{"compound": "KSb", "space_group": "#14", "system": "W dopant on a Sb site (WSb)", "method": "ML-DD-RSH-CAM", "remark": "further charges may be stable", "(0/−) level relative to the valence band maximum [eV]": 1.40}
{"compound": "SnZrS3", "space_group": "#11", "system": "at 300 K", "method": "ML-r²SCAN+rVV10", "phonon thermal conductivity of the isotopically pure crystal [W/(m K)]": 2.49}
{"compound": "Y3Ta4O16F", "space_group": "P-1", "system": "F on O's site", "method": "ML-r²SCAN with HSE06 band edges", "remark": "further charges may be stable", "(0/−) level relative to the valence band maximum [eV]": 3.07}
{"compound": "Sr6Al15Ag4As20Au5", "space_group": "#123", "method": "ML-DFT-r2SCAN", "unscreened plasma frequency [eV]": 2.02}
{"compound": "Ta2O5", "space_group": "C2/c", "system": "interstitial P, in the growth that favours it most", "method": "ML-r²SCAN with HSE06 band edges", "remark": "further charges may be stable", "formation energy (E_F = E_g/2) [eV]": -1.70}
{"compound": "Mg2ZnO3", "space_group": "#139", "system": "at 300 K", "method": "ML-DFT-r2SCAN", "phonon thermal conductivity of the isotopically pure crystal [W/(m K)]": 18.0}
{"compound": "ordered Mg0.9375Zn0.0625S", "space_group": "#35", "method": "ML-r²SCAN and r²SCAN+rVV10", "ion-clamped dielectric constant": 3.89}
{"compound": "Ir(111) on Si3N4(10−10) (α-silicon nitride structure)", "method": "ML-r²SCAN+rVV10 with HSE06 band edges", "Schottky barrier Φ_n [eV]": 4.39}
{"compound": "La2Ag3Pd6Pt", "space_group": "#191", "method": "ML-DFT-r2SCAN", "formation energy from the elements [eV/atom]": -0.55}
{"compound": "Hf2Mg3Zr3AlPdRh2", "space_group": "#123", "method": "ML-DFT-r2SCAN", "bulk modulus [GPa]": 111}
{"compound": "bilayer PdTeSe", "method": "ML-r²SCAN+rVV10", "remark": "this method failed a lab check", "work of separation W_sep [J m-2]": 0.597}
{"compound": "Cu2GaBSe2S2", "space_group": "#5", "method": "ML-DFT-r2SCAN", "static dielectric constant κ": 10.1}
{"compound": "ordered Sr2InGa2Te0.5Se3.5As", "space_group": "#2", "system": "(001) face", "method": "ML-DFT-r2SCAN", "γ_surf [J m-2]": 0.29}
{"compound": "Rb2CaSnO4", "space_group": "#82", "method": "ML-DFT-r2SCAN", "ion-clamped dielectric constant": 2.90}
{"compound": "Sr15Pb16SnO48", "space_group": "#42", "method": "ML-DFT-HSE06", "formation energy from the elements [eV/atom]": -1.68}
{"compound": "KSrRhNbO6", "space_group": "#70", "system": "(102) face", "method": "ML-DFT-r2SCAN", "vacuum work function [eV]": 5.02}
{"compound": "tetragonal SnO2 (100) covered by cubic BP (110)", "method": "ML-r²SCAN+rVV10 with HSE06 band edges", "valence band offset of the film with respect to the substrate [eV]": 2.74}
{"compound": "amorphous Si57Ag43 oxynitride with 17% N", "method": "ML-DFT-HSE06", "remark": "a learned potential made the glass", "predicted E_g (with band tails) [eV]": 3.37}
{"compound": "melt-quenched amorphous Ge41Se29Si15Te15", "method": "ML-DFT-r2SCAN", "remark": "a learned potential made the glass", "ε(0)": 17.0}
{"compound": "Mn2Ga5/6H-SiC (0001) Schottky contact", "method": "ML-DFT-r2SCAN", "γ_int [J m-2]": 2.18}
{"compound": "ordered Ba0.5Sr0.5O", "space_group": "#216", "method": "ML-DFT-r2SCAN", "remark": "without LO-TO splitting", "highest Γ-point phonon frequency [cm^-1]": 306}
{"compound": "melt-quenched amorphous Nb2O5-Ta2O5-TiO2 (26.5 mol% Nb2O5 and 25 mol% Ta2O5, balance TiO2)", "method": "ML-r²SCAN+rVV10", "remark": "a learned potential made the glass", "formation energy per atom [eV/atom]": -3.03}
{"compound": "melt-quenched amorphous Al2O3-doped Nb2O5 (15 mol% Al2O3)", "method": "ML-r²SCAN+rVV10", "remark": "a learned potential made the glass", "Young's modulus E [GPa]": 69}
{"compound": "hexagonal SrAgP (10-12) covered by columbite-type CaNb2O6 (100)", "method": "ML-r²SCAN+rVV10 with HSE06 band edges", "valence band offset of the film with respect to the substrate [eV]": -4.50}